Y(0001)–ML PtTe₂ interface by ML-r²SCAN+rVV10 -> unrelaxed work of adhesion 2.14 J m-2
PdTe₂–ML Sb₂Te₃ interface by ML-r²SCAN+rVV10 -> unrelaxed work of adhesion 0.32 J m-2
Cu(100)–ML PbI₂ interface by ML-r²SCAN+rVV10 -> unrelaxed work of adhesion 0.48 J m-2
Td-WTe₂–ML MoSe₂ interface by ML-r²SCAN+rVV10 -> unrelaxed work of adhesion 0.27 J m-2
monolayer HfS2 on AuIn2(111) by ML-r²SCAN+rVV10 -> unrelaxed work of adhesion 0.50 J m-2
Fe(100)–ML SnSe₂ interface by ML-r²SCAN+rVV10 -> unrelaxed work of adhesion 5.09 J m-2
monolayer MoSe2 on CoSi2(110) by ML-r²SCAN+rVV10 -> unrelaxed work of adhesion 0.66 J m-2
monolayer SnS2 on Ta2Se by ML-r²SCAN+rVV10 -> unrelaxed work of adhesion 0.38 J m-2
Ti₂CCl₂–ML MoS₂ interface by ML-r²SCAN+rVV10 -> unrelaxed work of adhesion 0.30 J m-2
Ti(0001)–ML PbI₂ interface by ML-r²SCAN+rVV10 -> unrelaxed work of adhesion 3.08 J m-2
graphite–ML BiOCl interface by ML-r²SCAN+rVV10 -> unrelaxed work of adhesion 0.25 J m-2
Pb(111)–ML Bi₂Te₃ interface by ML-r²SCAN+rVV10 -> unrelaxed work of adhesion 0.43 J m-2
Pt(111)–ML InSe interface by ML-r²SCAN+rVV10 -> unrelaxed work of adhesion 0.88 J m-2
monolayer WS2 on NiSi2(110) by ML-r²SCAN+rVV10 -> unrelaxed work of adhesion 0.36 J m-2
monolayer MoSSe (Se side down) on TiS2 by ML-r²SCAN+rVV10 -> unrelaxed work of adhesion 0.30 J m-2
Sb(0001)–ML PbI₂ interface by ML-r²SCAN+rVV10 -> unrelaxed work of adhesion 0.19 J m-2